Estimates for ideal, clean interfaces

WB (001)/ZrGe (110) was studied in ML-predicted r2SCAN+rVV10, where its work of separation equals 2.81 J/m².

CoSn2 (101)/MoB (001) was studied in ML-predicted r2SCAN+rVV10, where its work of separation equals 2.47 J/m².

ThTe (111)/Li2AgSb (110) was studied in ML-predicted r2SCAN+rVV10 (remark: this method failed a lab check: work of separation), where its work of separation equals 1.37 J/m².

Within ML-predicted r2SCAN+rVV10, YGa2 (10-11)/MnPd (101) is found to have a work of separation of 2.9 J/m².

Within ML-predicted r2SCAN+rVV10, Na (110)/HfRu (111) is found to have a work of separation of 1.48 J/m².

PtGe (001)/Ba3SnO (100) was studied in ML-predicted r2SCAN+rVV10, where its work of separation equals 1.76 J/m².

Cu3Sn (100)/TiO2 (101) [I41/amd] was studied in ML-predicted r2SCAN+rVV10 (remark: this method failed a lab check: work of separation), where its work of separation equals 0.47 J/m².

Within ML-predicted r2SCAN+rVV10, a film of Ca (001) on ZrC (001) (remark: this method has passed no lab check, and failed one on pairs that react) is found to have a work of separation of 1.5 J/m².

NaRhO2 (0001)/hexagonal GaN (0001)B was studied in ML-predicted r2SCAN+rVV10, where its work of separation equals 1.91 J/m².

Ru (0001)/Fe (111) was studied in ML-predicted r2SCAN+rVV10, where its work of separation equals 4.42 J/m².

Cu (110)/Mo2GaC (0001) was studied in ML-predicted r2SCAN+rVV10, where its work of separation equals 4.16 J/m².

IrO2 (100)/CoPt (001) was studied in ML-predicted r2SCAN+rVV10, where its work of separation equals 3.56 J/m².

Within ML-predicted r2SCAN+rVV10, Ir2Si (001)/Co2AlSi2 (0001) is found to have a work of separation of 3.58 J/m².

YPt3 (110)/WC (10-10) was studied in ML-predicted r2SCAN+rVV10, where its work of separation equals 4.23 J/m².

Within ML-predicted r2SCAN+rVV10, Sr2TiO4 (001)/LiI (100) is found to have a work of separation of 0.37 J/m².

A15 W (111)/Ba4Sb2O (001) was studied in ML-predicted r2SCAN+rVV10 (remark: this method failed a lab check: work of separation), where its work of separation equals 1.84 J/m².

a film of Cd (0001) on Ga-ended Ti2GaC (0001) was studied in ML-predicted r2SCAN+rVV10 (remark: this method has passed no lab check, and failed one on pairs that react), where its work of separation equals 1.46 J/m².

Pd (110)/NdCd (100) was studied in ML-predicted r2SCAN+rVV10, where its work of separation equals 4.67 J/m².

a film of Ce (001) on MoC (10−11) was studied in ML-predicted r2SCAN+rVV10 (remark: this method has passed no lab check, and failed one on pairs that react), where its work of separation equals 3.48 J/m².

Within ML-predicted r2SCAN+rVV10, P21212 Pd7Se4(010) on Fd-3m LuIr2(100) is found to have a work of separation of 3.16 J/m².

Within ML-predicted r2SCAN+rVV10, body-centered cubic W (100)/NbP (103) is found to have a work of separation of 4.46 J/m².

Rh(001) on MoC(10−10) (tungsten carbide structure) was studied in ML-predicted r2SCAN+rVV10 (remark: this method has passed no lab check, and failed one on pairs that react), where its work of separation equals 5.35 J/m².

Au (100)/BaPd (010) was studied in ML-predicted r2SCAN+rVV10, where its work of separation equals 1.71 J/m².

LaCuO2 (11-20)/WSe2 (0001) was studied in ML-predicted r2SCAN+rVV10, where its work of separation equals 0.44 J/m².

Within ML-predicted r2SCAN+rVV10, Pm-3n V3Sb(111) on P-3m1 MgAl2C2(0001) (remark: this method failed a lab check: work of separation) is found to have a work of separation of 2.93 J/m².

Within ML-predicted r2SCAN+rVV10, C2/m Ti8Se3(001) on Fm-3m ThO2(110) (remark: this method failed a lab check: work of separation) is found to have a work of separation of 1.26 J/m².

F-43m AlSb(110) on Pmna PdP2O6(010) was studied in ML-predicted r2SCAN+rVV10, where its work of separation equals 0.76 J/m².

Within ML-predicted r2SCAN+rVV10, F-43m AlAs(110) on R-3m NaErS2(0001) is found to have a work of separation of 0.24 J/m².

a film of Ba (110) on WO2 (111) was studied in ML-predicted r2SCAN+rVV10 (remark: this method has passed no lab check, and failed one on pairs that react), where its work of separation equals 1.6 J/m².

Si (111)/cubic ZnS (111)B was studied in ML-predicted r2SCAN+rVV10, where its work of separation equals 1.64 J/m².

Within ML-predicted r2SCAN+rVV10, a film of Hf (0001) on MoO3 (100) (remark: this method failed a lab check: a work of adhesion's change between two substrates) is found to have a work of separation of 4.98 J/m².

Within ML-predicted r2SCAN+rVV10, ScPt3 (100)/CdSnP2 (100) (remark: this method failed a lab check: work of separation) is found to have a work of separation of 2.86 J/m².